# Predictions of a model fitted to DFT for real and hypothetical materials (not simulated directly)

- WVTiB3 in No. 31: ML-r²SCAN lowest plasmon energy ħω_pl 23.3 eV
- Hf3Cu2Ga7 in R-3m: ML-r²SCAN lowest plasmon energy ħω_pl 15.8 eV
- Pt3Pd3Ni2Ta2Zr in No. 194: ML-r²SCAN lowest plasmon energy ħω_pl 12.3 eV
- Tm2IrPdSi4 in Amm2: ML-r²SCAN lowest plasmon energy ħω_pl 18.1 eV
- Mg3Ni3Ga7 in Amm2: ML-r²SCAN lowest plasmon energy ħω_pl 14.6 eV
- AuCu2Ga2 in I4/mmm: ML-r²SCAN lowest plasmon energy ħω_pl 13.3 eV
- Ba2GePd2 in No. 10: ML-r²SCAN lowest plasmon energy ħω_pl 9.6 eV
- Er in No. 194: ML-r²SCAN lowest plasmon energy ħω_pl 11.2 eV